Estimated by a model fitted to DFT

formula & symmetry & case & method & remark & result \\
\hline
zinc-blende BAs & - & complex of Zn on the B sublattice and an interstitial Fe atom at nearest-neighbour separation & ML-estimated HSE06 & - & stabilization energy of the pair in Zn_B(-1) + Fe_i(+1) → Zn_B–Fe_i(0) 0.83 eV \\
monoclinic HfO2 & P21/c & Mo_Hf-Si_Hf pair & surrogate HSE06 & - & binding energy of the +2 complex 0.7 eV \\
3C-SiC & - & Be on the Si sublattice next to Te occupying one Si site & ML-predicted HSE06 & shallow levels aren't counted & ε(+1/0) above the valence band maximum 0.43 eV \\
wurtzite ZnO & - & Ba on the Zn site paired with a Zn vacancy carrying total charge -2 & ML-r2SCAN & - & diffusion barrier 1.58 eV \\
Rh & Fm-3m & Te migration by the vacancy mechanism, fcc, on Rh's site, paired with a vacancy of Rh & ML-predicted r2SCAN & - & activation energy for migration 1.77 eV \\
GaN & - & 0 state of Ru_int, wurtzite & surrogate HSE06 & - & migration barrier 1.38 eV \\
diamond cubic Si & - & complex of substitutional I on the Si sublattice and a Si vacancy & surrogate HSE06 & - & neutral complex dissociation energy 3.63 eV \\
anatase TiO2 & I41/amd & Mo on Ti's site next to W on Ti's site & ML-predicted HSE06 & - & neutral-state association energy 0.01 eV \\
α-quartz SiO2 & - & Te_O substitutional defect and P occupying one Si site on neighbouring sites & ML-predicted HSE06 & - & binding energy of the neutral pair 1.46 eV \\
diamond & - & nearest-neighbor pair of germanium in place of one carbon atom and chlorine substituting for carbon & estimated HSE06 & shallow levels aren't counted & (-1/-2) level measured from the valence band maximum 4.85 eV \\
hexagonal La2O3 & - & Al occupying one La site directly beside the Se-on-O substitution & surrogate HSE06 & shallow levels aren't counted & transition level above valence band (+4/+2) 1.25 eV \\
beta-Ga2O3 & - & nearest-neighbour configuration of Ti on the Ga sublattice and an extra Cl atom between lattice sites & ML-estimated HSE06 & shallow levels aren't counted & transition level above valence band (0/-1) 4.07 eV \\
zinc-blende AlAs & - & Ti at an Al site next to interstitial Cr & ML-HSE06 & shallow levels aren't counted & 0/-1 transition level relative to the CBM (downward) 0.13 eV \\
quartz-type GeO2 & - & P on Ge's site next to Sc on Ge's site & estimated HSE06 & - & pair binding energy at total charge +1 0.71 eV \\
SiGe, ordered as zinc blende (the real alloy is random) & - & nearest-neighbor pair of a C_Ge substitution and B replacing a Si atom & ML-predicted HSE06 & - & binding energy, neutral complex from neutral partners -0.48 eV \\
beta-Si3N4 & P63/m & single Ba atom replacing Si in the first coordination shell of one Be atom in place of a host Si atom & estimated HSE06 & - & charge-conserving binding energy for Ba_Si(-2) + Be_Si(-2) → Ba_Si–Be_Si(-4) -1.53 eV \\